ML-DFT (r2SCAN) gives Ga$_5$CoSc$_3$(011) surface [Amm2] a work function φ of 3.93 eV.